Values estimated by a neural network for known or invented materials (not calculations).

Calculations on orthorhombic LaGaO3 (001)/antifluorite K2Te (111), lattice match 2 with ML-r2SCAN+rVV10 with HSE06 band edges yield a valence-band offset (LaGaO3 minus K2Te) of -2.44 eV. Calculations on B3 BeTe (110)/zinc-blende ScP (110) with ML-r2SCAN+rVV10 with HSE06 band edges yield a valence-band offset (BeTe minus ScP) of 0.71 eV.